Estimated by a model fitted to DFT

1. Ru (0001) [P6_3/mmc]/Mn2Au (001) [I4/mmm]: ML-predicted r2SCAN+rVV10 work of separation 4.1 J/m^2
2. Bi4Se3 (0001) [R-3m]/RbDyO2 (10-14) [R-3m]: ML-predicted r2SCAN+rVV10 (remark: this method failed a lab check: work of separation) work of separation 0.4 J/m^2
3. R-3m RbDyS2(10-14) on Pm-3m BaZrO3(110): ML-predicted r2SCAN+rVV10 work of separation 0.9 J/m^2
4. Zr (10-11) [P6_3/mmc]/NdMg2 (111) [Fd-3m]: ML-predicted r2SCAN+rVV10 work of separation 2.4 J/m^2